Surrogate-model predictions

{"formula": "P63/mmc Ti(0001) on Fm-3m Ag(100)", "xc": "ML-predicted r²SCAN+rVV10", "work per unit area to separate the interface into two free surfaces [J m-2]": 3.1}
{"formula": "I-42d AgInSe2(101) on F-43m HfPdSn(110)", "xc": "ML-predicted r²SCAN+rVV10", "work per unit area to separate the interface into two free surfaces [J m-2]": 1.7}
{"formula": "Pm-3m LaCd(100) on P63/mmc Ti2InN(0001)", "xc": "ML-predicted r²SCAN+rVV10", "work per unit area to separate the interface into two free surfaces [J m-2]": 2.8}
{"formula": "Ni₃C(011̄2)/YZn(111) stack", "xc": "ML-predicted r²SCAN+rVV10", "work per unit area to separate the interface into two free surfaces [J m-2]": 4.2}
{"formula": "CrB(010)/SnF₃(100) stack", "xc": "ML-predicted r²SCAN+rVV10", "remark": "this method failed a lab check: work of separation", "work per unit area to separate the interface into two free surfaces [J m-2]": 1.8}
{"formula": "AgCuS(100)/Rb₂Se₃(110) stack", "xc": "ML-predicted r²SCAN+rVV10", "work per unit area to separate the interface into two free surfaces [J m-2]": 0.6}
{"formula": "Gd₂BiO₂(101)/NbSb₂(201̄) stack", "xc": "ML-predicted r²SCAN+rVV10", "work per unit area to separate the interface into two free surfaces [J m-2]": 1.1}
{"formula": "interface between Ru(0001) and CaWO₄(112)", "xc": "ML-predicted r²SCAN+rVV10", "remark": "this method failed a lab check: a work of adhesion's change between two substrates", "reversible work per unit area to separate the interface into two free surfaces [J m-2]": 0.9}